Estimated by a model fitted to DFT

When hexagonal Re(10-10)/orthorhombic GeS(100) is calculated with ML-predicted r²SCAN+rVV10 (remark: this method failed a lab check: work of separation), the separation work is 2.25 J/m2.

When hexagonal MnSb(10-10)/hexagonal NbSe2(0001) is calculated with ML-predicted r²SCAN+rVV10, the separation work is 0.57 J/m2.

We ran ML-predicted r²SCAN+rVV10 on tetragonal Ta4N5(100)/tetragonal CrO2(100) and found that its separation work is 2.73 J/m2.

When tetragonal Mo3B2(100)/fcc Pt(110) is calculated with ML-predicted r²SCAN+rVV10, the separation work is 5.55 J/m2.

We ran ML-predicted r²SCAN+rVV10 on P6/mmm LaCu2(10-11) on Fm-3m NaCl(110) (remark: this method failed a lab check: work of separation) and found that its separation work is 0.61 J/m2.

We ran ML-predicted r²SCAN+rVV10 on orthorhombic YSi(010)/tetragonal AgInSe2(110) (remark: this method failed a lab check: work of separation) and found that its separation work is 1.56 J/m2.

We ran ML-predicted r²SCAN+rVV10 on orthorhombic ZrGe2(001)/tetragonal InGaSb2(100) [zincblende (110)] (remark: this method failed a lab check: work of separation) and found that its separation work is 0.93 J/m2.

When fcc Pd(110)/fergusonite NdNbO4(010) is calculated with ML-predicted r²SCAN+rVV10 (remark: this method failed a lab check: work of separation), the separation work is 1.15 J/m2.

When tetragonal Ta2Ni(110)/tetragonal MoSi2(101) is calculated with ML-predicted r²SCAN+rVV10, the separation work is 5.01 J/m2.

When hcp Os(10-11)/cubic TiN(100) is calculated with ML-predicted r²SCAN+rVV10, the separation work is 3.01 J/m2.

When hcp Os(10-10)/orthorhombic OsP2(010) is calculated with ML-predicted r²SCAN+rVV10 (remark: this method failed a lab check: work of separation), the separation work is 3.83 J/m2.

When B20 PdGa(100)/rhombohedral NaInS2(10-14) is calculated with ML-predicted r²SCAN+rVV10 (remark: this method failed a lab check: work of separation), the separation work is 0.72 J/m2.

When tetragonal TiH2(101)/trigonal IrGe4(0001) is calculated with ML-predicted r²SCAN+rVV10, the separation work is 2.19 J/m2.

We ran ML-predicted r²SCAN+rVV10 on orthorhombic BaAu2P4(001)/orthorhombic PtO2(010) and found that its separation work is 2.62 J/m2.

We ran ML-predicted r²SCAN+rVV10 on NiAl(110) deposited on zinc blende-type BN(110) (remark: this method failed its lab check) and found that its ideal work of separation (W_sep) is 1.4 J/m2.

We ran ML-predicted r²SCAN+rVV10 on hexagonal Nb3Se4(11-20)/SiO2(001) (I-42d) (remark: this method failed a lab check: work of separation) and found that its separation work is 1.12 J/m2.

When tetragonal ZrS(001)/tetragonal BaNb4O6(100) is calculated with ML-predicted r²SCAN+rVV10, the separation work is 1.68 J/m2.

When cubic HfRu(111)/tetragonal TlSe(100) is calculated with ML-predicted r²SCAN+rVV10 (remark: this method failed a lab check: work of separation), the separation work is 2.57 J/m2.

When hexagonal AuSn(10-11)/tetragonal LaOF(100) is calculated with ML-predicted r²SCAN+rVV10 (remark: this method failed a lab check: work of separation), the separation work is 0.81 J/m2.

When Hf(0001) deposited on PbWO4(101) is calculated with ML-predicted r²SCAN+rVV10 (remark: this method failed a lab check: a work of adhesion's change between two substrates), the ideal work of separation (W_sep) is 1.74 J/m2.

When Fm-3m Pd(111) on P-6m2 ZrTe(10-11) is calculated with ML-predicted r²SCAN+rVV10, the separation work is 3.68 J/m2.

When rhombohedral Sb(01-15)/hexagonal TaSi2(10-11) is calculated with ML-predicted r²SCAN+rVV10, the separation work is 1.49 J/m2.

When P4/mmm TiAl(110) on Pm-3m Ni3Si(100) is calculated with ML-predicted r²SCAN+rVV10, the separation work is 4.98 J/m2.

When R-3m Pt2Te3(0001) on C2/m CoGe(110) is calculated with ML-predicted r²SCAN+rVV10, the separation work is 1.3 J/m2.